Neural-network predictions for real and hypothetical materials (not calculations):

[ML-r2SCAN+rVV10] glassy Pb-Si-O (cation ratio Pb:Si = 73:27) (remark: a learned potential made the glass): energy of formation ΔE_f = -1.87 eV per atom
[ML-r2SCAN+rVV10] glassy Ta-Nb-Ti-Y-O (cation ratio Ta:Nb:Ti:Y = 48:27:15:10) (remark: a learned potential made the glass): energy of formation ΔE_f = -3.09 eV per atom
[ML-r2SCAN+rVV10] glassy Hf-La-Ta-O (cation ratio Hf:La:Ta = 57:31:12) (remark: a learned potential made the glass): energy of formation ΔE_f = -3.69 eV per atom
[ML-r2SCAN meta-GGA] melt-quenched amorphous molybdenum-titanium-zirconium (75 at.% Mo, 18 at.% Ti and 7 at.% Zr) (remark: a learned potential made the glass): energy of formation ΔE_f = 0.22 eV per atom
[ML-r2SCAN+rVV10] amorphous Ta81As19 oxide (remark: a learned potential made the glass): energy of formation ΔE_f = -2.76 eV per atom
[ML-r2SCAN+rVV10] amorphous Sn57Ga28W15 oxide (remark: a learned potential made the glass): energy of formation ΔE_f = -1.88 eV per atom
[ML-r2SCAN+rVV10] glassy Si-La-Nb-O (cation ratio Si:La:Nb = 55:36:9) (remark: a learned potential made the glass): energy of formation ΔE_f = -3.28 eV per atom
[ML-r2SCAN+rVV10] glassy Zr/Mg-doped Al2O3 (13 cation % Zr and 10 cation % Mg) (remark: a learned potential made the glass): energy of formation ΔE_f = -3.27 eV per atom
[ML-r2SCAN+rVV10] glassy germanium-arsenic-tellurium-selenium (19 at.% Ge, 20 at.% As, 5 at.% Te and 56 at.% Se) (remark: a learned potential made the glass): energy of formation ΔE_f = -0.11 eV per atom
[ML-r2SCAN+rVV10] amorphous Ge30Si20Ga4Se46 (remark: a learned potential made the glass): energy of formation ΔE_f = -0.16 eV per atom
[ML-r2SCAN+rVV10] glassy gallium-tellurium (16 at.% Ga and 84 at.% Te) (remark: a learned potential made the glass): energy of formation ΔE_f = -0.04 eV per atom
[ML-r2SCAN+rVV10] glassy Na/Ti-doped HfO2 (15 cation % Na and 8 cation % Ti) (remark: a learned potential made the glass): energy of formation ΔE_f = -3.59 eV per atom
[ML-r2SCAN+rVV10] glassy germanium-arsenic-tellurium (5 at.% Ge, 22 at.% As and 73 at.% Te) (remark: a learned potential made the glass): energy of formation ΔE_f = 0.12 eV per atom
[ML-r2SCAN+rVV10] glassy Ga-In-Zr-Sn-O (cation ratio Ga:In:Zr:Sn = 48:23:16:13) (remark: a learned potential made the glass): energy of formation ΔE_f = -2.20 eV per atom
[ML-r2SCAN+rVV10] amorphous Ge12Sb4Te78S6 (remark: a learned potential made the glass): energy of formation ΔE_f = 0.07 eV per atom
[ML-r2SCAN meta-GGA] melt-quenched amorphous cobalt-barium-hafnium (54 at.% Co, 28 at.% Ba and 18 at.% Hf) (remark: a learned potential made the glass): energy of formation ΔE_f = 0.02 eV per atom
[ML-r2SCAN+rVV10] glassy Si25Al17.4O20.7N36.9 (remark: a learned potential made the glass): energy of formation ΔE_f = -1.80 eV per atom
[ML-r2SCAN+rVV10] glassy IGTO (Sn:In:Ga = 71:24:5) (remark: a learned potential made the glass): energy of formation ΔE_f = -1.76 eV per atom
[ML-r2SCAN+rVV10] amorphous Si91B9 oxynitride with 18% N (remark: a learned potential made the glass): energy of formation ΔE_f = -2.52 eV per atom
[ML-r2SCAN+rVV10] glassy Al-Y-Si-Nb-O (cation ratio Al:Y:Si:Nb = 50:28:12:10) (remark: a learned potential made the glass): energy of formation ΔE_f = -3.35 eV per atom
[ML-r2SCAN+rVV10] amorphous Ge64Zn36 oxide (remark: a learned potential made the glass): energy of formation ΔE_f = -1.69 eV per atom
[ML-r2SCAN meta-GGA] melt-quenched amorphous iron-silicon-phosphorus (77 at.% Fe, 12 at.% Si and 11 at.% P) (remark: a learned potential made the glass): energy of formation ΔE_f = -0.10 eV per atom
[ML-r2SCAN+rVV10] glassy tantalum-antimony-selenium (16 at.% Ta, 17 at.% Sb and 67 at.% Se) (remark: a learned potential made the glass): energy of formation ΔE_f = -0.49 eV per atom
[ML-r2SCAN+rVV10] glassy Y-Zn-Ba-O (cation ratio Y:Zn:Ba = 50:35:15) (remark: a learned potential made the glass): energy of formation ΔE_f = -3.00 eV per atom